crystal, space group, functional, longitudinal sound velocity v_L [km s⁻¹]
Zr₂SnP₂, No. 127, ML-r2SCAN, 5.3
Cs₂PdBrCl₃, No. 38, ML-r2SCAN+rVV10, 2.5
Nb4GaC2S, P-6m2, ML-r2SCAN, 6.8
Y4CuAl12, Im-3m, ML-r2SCAN, 6.5
Y₈Sc₄Ga₃Si₄Ir₂, No. 123, ML-r2SCAN, 5.2
Pd8Ag2Al, C2/m, ML-r2SCAN, 4.5
Sr2Ga7Si, P-4m2, ML-r2SCAN, 4.2
Mg₂Al, No. 139, ML-r2SCAN, 6.5